Calculated results with some random noise added

With approximate HSE06, we obtain for the 1NN complex of substitutional Cl on the C site with P at a site normally held by C in 4H-SiC (remark: at or just beyond a band edge in HSE06) a thermodynamic -1/-2 level above the valence band of 3 eV.
Calculations on Nb in place of one Zr atom paired with a Sr atom occupying a Zr site in monoclinic ZrO2 with approximate HSE06 (remark: the host may rearrange around Nb_Zr–Sr_Zr(+2); a lower state of Nb_Zr–Sr_Zr(+2) may be missing; the host may rearrange around Nb_Zr–Sr_Zr(+1)) yield a location of ε(+2/+1) above the valence band edge of 0.22 eV.
Calculations on Zn on the Ga sublattice paired with N on the O sublattice at nearest-neighbour distance in beta-Ga2O3 (C2/m) with approximate HSE06 yield a transition level above valence band (0/-1) of 2 eV.
Calculations on substitutional Sc on the Ga sublattice next to an extra, interstitial Be atom in wurtzite GaN with approximate HSE06 (remark: at or just beyond a band edge in HSE06) yield a thermodynamic +2/+1 level above the valence band of 3.49 eV.
Calculations on a nearest-neighbor pair of W at a Hf site and substitutional Al on the Hf sublattice in Hf0.5Zr0.5O2 in hafnia's polar orthorhombic form, with Hf and Zr in alternate (001) planes with approximate HSE06 (remark: some electrons of Al_Hf–W_Hf(-4) may be the host's own; Al_Hf–W_Hf(-4) may not be converged) yield a position of the -2/-4 level above the VBM of 5.52 eV.
Calculations on Nb on Hf's site next to Sc on Hf's site in monoclinic HfO2 (P21/c) with approximate HSE06 yield a transition level above valence band (0/-1) of 4.04 eV.